Estimates for ideal, clean interfaces

the tetragonal W2B (211)/orthorhombic YGe (010) interface was studied in estimated r2SCAN+rVV10, where its interface separation energy equals 3.53 J/m^2. the cubic ScB12 (100)/tetragonal AgTcO4 (001) interface was studied in estimated r2SCAN+rVV10 (remark: this method failed a lab check: work of separation), where its interface separation energy equals 2.61 J/m^2. Within estimated r2SCAN+rVV10, Nb (110) deposited on LaGaO3 (010) (remark: this method failed a lab check: a work of adhesion's change between two substrates) is found to have a work of interfacial separation per unit area of 3.42 J/m^2. Within estimated r2SCAN+rVV10, Pbam Y4C5(010) on I4/mmm In(101) is found to have an interface separation energy of 1.76 J/m^2. the rock-salt NbN (100)/tetragonal V3B2 (110) interface was studied in estimated r2SCAN+rVV10, where its interface separation energy equals 3.84 J/m^2. the orthorhombic Ag3Sn (100)/monoclinic Nb6C5 (11-1) interface was studied in estimated r2SCAN+rVV10, where its interface separation energy equals 2.68 J/m^2. the hexagonal MoN (10-10)/monoclinic NdS2 (100) interface was studied in estimated r2SCAN+rVV10 (remark: this method failed a lab check: work of separation), where its interface separation energy equals 1.37 J/m^2. the trigonal Co2AlSi2 (01-11)/tetragonal HfH2 (101) interface was studied in estimated r2SCAN+rVV10, where its interface separation energy equals 2.69 J/m^2.